According to ML-r²SCAN, the AuPd2Pr2 (201) surface (space group No. 127) has an E_ads of OOH (r2SCAN) of 1.78 eV.